Surrogate-model predictions

Compound  Theory  Remark  Work of separation [J/m²]
ScRh$_{3}$ (110) grown on Na$_{2}$S (111)  estimated r2SCAN+rVV10  this method failed a lab check: work of separation  1.19
AcOBr(001) on K2PtCl6(100)  estimated r2SCAN+rVV10  -  0.22
V (110) on a Mo$_{2}$N (101) substrate  estimated r2SCAN+rVV10  this method has passed no lab check, and failed one on pairs that react  5.71
I41/amd TbPO4(110) on Fm-3m GeTe(100)  estimated r2SCAN+rVV10  -  0.33
Ti$_{2}$C (111) grown on NiSb (0001)  estimated r2SCAN+rVV10  -  4.4
CaSO$_{4}$ (100) grown on tetragonal ZrO$_{2}$ (101)  estimated r2SCAN+rVV10  -  1.06
ScTe (10$\bar{1}$3) grown on FeCo (110)  estimated r2SCAN+rVV10  -  2.68
LaZn$_{5}$ (0001) grown on Ta$_{4}$AlC$_{3}$ (0001)  estimated r2SCAN+rVV10  -  4.09
F-43m GaP(100) on I-4 Cu2ZnSnS4(100)  estimated r2SCAN+rVV10  -  2.92
NdZn (111) grown on Ge (111)  estimated r2SCAN+rVV10  this method failed a lab check: work of separation  2.35
NaInS$_{2}$ (10$\bar{1}$1) grown on TlErS$_{2}$ (0001)  estimated r2SCAN+rVV10  -  0.43
Cmcm BaPdS2(110) on P63/mmc CuScO2(10-10)  estimated r2SCAN+rVV10  -  0.45
P63/mmc Be(0001) on R3m MoS2(0001)  estimated r2SCAN+rVV10  this method failed a lab check: work of separation  0.32
Fm-3m KBr(100) on P63/mmc MoTe2(0001)  estimated r2SCAN+rVV10  -  0.23
LaGa$_{2}$ (0001) grown on CaUO$_{4}$ (01$\bar{1}$2)  estimated r2SCAN+rVV10  this method failed a lab check: work of separation  2.56
NiGe (101) grown on Ho (10$\bar{1}$0)  estimated r2SCAN+rVV10  -  3.33